Estimated by a model fitted to DFT

Calculations on a Pt(111) (Fm-3m)/Mg<sub>2</sub>Sn(111) (Fm-3m) stack with ML-estimated r2SCAN+rVV10 (remark: this method failed a lab check: work of separation) yield a W<sub>sep</sub> of 2.48 J m-2.

With ML-estimated r2SCAN+rVV10, we obtain for an AlGaN<sub>2</sub>(010) (Pmc2<sub>1</sub>) [wurtzite (10-10)]/MgGeP<sub>2</sub>(110) (I-42d) stack a W<sub>sep</sub> of 1.52 J m-2.

With ML-estimated r2SCAN+rVV10, we obtain for a TbMg(100) (Pm-3m)/Hf(10-10) (P6<sub>3</sub>/mmc) stack a W<sub>sep</sub> of 2.69 J m-2.

With ML-estimated r2SCAN+rVV10, we obtain for a ScAl<sub>3</sub>N<sub>4</sub>(010) (Cm) [wurtzite (11-20)]/Ca<sub>2</sub>SnO<sub>4</sub>(010) (Pbam) stack a W<sub>sep</sub> of 1.76 J m-2.

Calculations on a ZnGa<sub>2</sub>O<sub>4</sub>(100) (Fd-3m)/SrSnO<sub>3</sub>(010) (Pnma) stack with ML-estimated r2SCAN+rVV10 yield a W<sub>sep</sub> of 2.13 J m-2.

Calculations on Pnma Sb2S3(101) on Pa-3 SrN2O6(100) with ML-estimated r2SCAN+rVV10 yield a W<sub>sep</sub> of 0.21 J m-2.

With ML-estimated r2SCAN+rVV10, we obtain for a HgCdTe<sub>2</sub>(001) (P-4m2) [zincblende (100)]/LaBr<sub>3</sub>(11-20) (P6<sub>3</sub>/m) stack a W<sub>sep</sub> of 0.21 J m-2.

With ML-estimated r2SCAN+rVV10, we obtain for a Cr(110) (Im-3m)/Sb(0001) (R-3m) stack a W<sub>sep</sub> of 1.6 J m-2.

With ML-estimated r2SCAN+rVV10, we obtain for LiCoO2(0001) [R-3m] covered by TeO3(0001) [R-3c] a W<sub>sep</sub> of 2.18 J m-2.

Calculations on a LaCuO<sub>2</sub>(11-20) (R-3m)/RbLuO<sub>2</sub>(0001) (R-3m) stack with ML-estimated r2SCAN+rVV10 yield a W<sub>sep</sub> of 0.48 J m-2.

Calculations on a PtSi(101) (Pnma)/YGe(001) (Cmcm) stack with ML-estimated r2SCAN+rVV10 yield a W<sub>sep</sub> of 2.15 J m-2.

With ML-estimated r2SCAN+rVV10, we obtain for Pm-3m HoRh(111) on R-3m NaInSe2(10-14) (remark: this method failed a lab check: work of separation) a W<sub>sep</sub> of 1.66 J m-2.